Q: What does ML-r2SCANh give for Sc2HgO4 in C2/m?
A: The ε_inf is 4.5.

Task: estimate the ML-r²SCAN result for Sr4UON4 in I4/m, no. 87.
Answer: ε_inf 5.8

Q: What does ML-r2SCANh give for Sr24MoW7O48 in Fm-3m?
A: The ε_inf is 3.6.

Q: What does ML-r²SCAN give for Ga14Se19 in C2, no. 5?
A: The clamped-ion permittivity ε∞ computed with the r2SCAN functional is 6.8.

Q: What does ML-r2SCAN and PBEsol+U give for Ca2SnS4 in Pbam?
A: The ε_inf is 6.6.

Task: estimate the ML-r²SCAN result for InAl4N5 in P21, no. 4.
Answer: clamped-ion permittivity ε∞ computed with the r2SCAN functional 4.6

Q: What does ML-r2SCAN+U and HSE06 give for Zn2MnSbO6 in P21/m, no. 11?
A: The ε_inf is 4.5.

Task: estimate the ML-r²SCAN result for CaTi2SnO6 in Pmc21, no. 26.
Answer: ε_inf 6.1

Task: estimate the ML-r²SCAN result for Hf2(GeN2)N2 in P-3m1, no. 164.
Answer: ε_inf 7.4

Q: What does ML-HSE give for Na2TiS3 in R-3?
A: The ε_inf is 6.3.

Q: What does ML-HSE give for BaIn2Si2O8 in P21/c, no. 14?
A: The ε_inf is 2.8.

Q: What does ML-HSE give for Cd3BeS4 in C2, no. 5?
A: The ε_inf is 5.2.

Task: estimate the ML-HSE result for CsCrF6 in R-3, no. 148.
Answer: ε_inf 2.3

Q: What does ML-r2SCAN+U and HSE06 give for MnCoSiO4 in P4122, no. 91?
A: The ε_inf is 3.7.

Q: What does ML-HSE give for CsPrF4 in Pnma, no. 62?
A: The ε_inf is 2.4.

Task: estimate the ML-HSE result for BaGa2TeO6 in C2/c, no. 15.
Answer: ε_inf 3.4

Task: estimate the ML-r2SCAN and r2SCAN+rVV10 result for GdBiBr6 in C2.
Answer: ε_inf 3.9

Q: What does ML-HSE give for SbP2O7 in P21/c?
A: The ε_inf is 2.8.

Q: What does ML-HSE give for Zn3P2 in Ia-3?
A: The ε_inf is 11.

Q: What does ML-HSE give for Ba2F(NH2)3 in P42/m, no. 84?
A: The ε_inf is 2.8.

Q: What does ML-HSE give for Cu2CrS4 in I-42m, no. 121?
A: The ε_inf is 7.6.

Q: What does ML-r²SCAN give for BaCd2O3 in Cm, no. 8?
A: The clamped-ion permittivity ε∞ computed with the r2SCAN functional is 4.8.

Task: estimate the ML-HSE result for Na2YBiTe4 in Cmc21, no. 36.
Answer: ε_inf 9

Q: What does ML-HSE give for Fe2SiO4(CO3) in P-1, no. 2?
A: The ε_inf is 3.8.

Q: What does ML-HSE06, on the structure from r2SCAN+rVV10 give for InGaTe5 in I-4?
A: The high-frequency dielectric constant (HSE06) is 12.

Task: estimate the ML-r²SCAN result for NaSi2N3 in Cmc21.
Answer: clamped-ion permittivity ε∞ computed with the r2SCAN functional 4.0

Task: estimate the ML-HSE06+D3 result for Li2Ca2Te3 in R-3m, no. 166.
Answer: ε_inf 5.4

Task: estimate the ML-r²SCAN result for CeHf7O16 in P1, no. 1.
Answer: ε_inf 5.0

Q: What does ML-r²SCAN give for CsGd4NbAs4O12 in C2/m, no. 12?
A: The ε_inf is 5.0.

Task: estimate the ML-HSE result for Sm4Lu2O9 in C2/m, no. 12.
Answer: ε_inf 3.8

Task: estimate the ML-r²SCAN result for Rb2Cu2HfSe4 in P42/mcm, no. 132.
Answer: ε_inf 5.0

Q: What does ML-HSE give for Y2TaZn2Ge9N17 in P21, no. 4?
A: The ε_inf is 5.2.